Estimates, from a fitted model

# ML-estimated room-temperature thermal conductivity [W/m·K]; ML-estimated highest phonon frequency ω_max [cm^-1]; ML-estimated atomic volume Ω [Å^3]; ML-estimated polycrystalline bulk modulus [GPa]; ML-estimated Young's modulus [GPa]
TlScSe₃, 0.93 272 25.9 35.8 45.0
KTi₂AsO₆, 1.88 924 13.46 77 110
Cu2Sn, 90 218 15.44 103 109
Sr₃Ca₃Te₂O₁₂, 2.33 735 13.84 121 156
Ba₂Nd₂Ti₂Be₂O₁₁, 1.96 895 12.57 131 192
CuCr1.42Sn0.58Se4 [Fd-3m], 1.11 281 21.1 73 69
Ga₂Rh [Fddd], 22.1 267 14.97 147 174
Nd₀.₀₁Y₀.₉₉VO₄, 9.4 888 13.34 132 138